Read every value below as a machine-learned estimate of what the stated method would give, not as a calculation or measurement. Some random noise has been added.

Using surrogate HSE06, we find that the complex binding energy (sum of the two neutral formation energies minus that of the neutral pair) for F at an interstitial site with the V_O defect as its nearest neighbour in rock-salt MgO is 8.08 eV.
Our surrogate HSE06 estimate of the binding energy (energy released when two neutral defects form a neutral pair) for Sc occupying one Mo site adjacent to the Br_S substitutional defect in bulk 2H-MoS2 is 1.7 eV.
We report the surrogate r2SCAN work of separation after relaxation for a layer of Ni(111) on a substrate of rutile-type IrO2(110) with 13.8 atoms/nm² of H sandwiched between them (remark: not checked against measurements) as 0.67 J/m2.
The value we adopt for the surrogate r2SCAN work of separation (relaxed separated slabs minus the joined interface, per unit area, with the impurity on its preferred side) of a film of RuAl(110) on Al2O3(100) (β-gallia structure) with C at 1/2 monolayer coverage at the interface (remark: not checked against measurements) is 0.1 J/m².
The surrogate HSE06 number for the defect binding energy (pair and separate parts all uncharged, positive means bound) of O at a site normally held by S and the Ag adatom side by side in monolayer WS2 is about 0.8 eV.
Our surrogate r2SCAN estimate of the relaxed interfacial work of separation for a film of Sc(0001) on Ta-ended Ta2B(001) (CuAl2 structure) with S at 1.10 monolayer coverage at the interface (remark: not checked against measurements) is about 2.64 J/m².
Going by surrogate r2SCAN, the relaxed adhesion energy (work per area to split the interface, minimized over which surface keeps the impurity) for an overlayer of Ni(111) on LaInO3(100) (orthorhombic perovskite structure) with 1.1e15 atoms/cm² of S at the buried interface (remark: not checked against measurements) should be about 0.0 J/m².
Surrogate r2SCAN+rVV10 puts the relaxed work of separation (cost per unit area of detaching the film, with the impurity on the more favourable face) for Sn(100) bonded to CoSi2(110) (fluorite structure) with 10.0 H atoms per square nanometre in between (remark: this method has passed no lab check, and failed one on pairs that react) at 1.0 J/m².
Here the complex binding energy (sum of the two neutral formation energies minus that of the neutral pair) for substitutional Ag on the Hf site as a nearest neighbour of the Sn-on-Hf substitution in polar orthorhombic HfO2 is given by surrogate HSE06 as 0.4 eV.
In the surrogate r2SCAN description of an extra Li atom between lattice sites at the interface of YB12 on Si(110) (remark: an idealized interface), the segregation energy (negative when the best interface site is more stable than a site inside the semiconductor) is -0.8 eV.
The predicted interstitial detachment energy (cost of moving the added interstitial far from the cluster, all species neutral) for one Cu atom in an interstitial position attached to a vacant site bordered by two Mg in substitutional positions in Si (Fd-3m), using surrogate HSE06, is about 1.54 eV.
For Ta(110) bonded to AlN(11-20) (wurtzite structure) with 1.3e15 atoms/cm² of O in between (remark: this method failed its lab check), surrogate r2SCAN+rVV10 gives the work of separation after relaxation as 1.6 J/m².
This section concerns the Ag(111)/Ta-ended TaN(10-11) (tungsten carbide structure) interface with S at 0.31 monolayer coverage (remark: this method has passed no lab check, and failed one on pairs that react), whose interfacial work of separation in surrogate r2SCAN+rVV10 is 1.3 J/m².
For the Si vacancy and one Al atom in place of a host Ge atom on neighbouring sites in SiGe, ordered as zinc blende (the real alloy is random), we find the surrogate HSE06 neutral complex binding energy to be 1.3 eV.
According to surrogate r2SCAN+rVV10, the impurity-modified work of separation for tetragonal zirconia-type ZrO2(001) covered first with F at 1/2 monolayer coverage and then with Mo(110) (remark: this method failed a lab check: a work of adhesion's change between two substrates) equals about 2.2 J/m2.
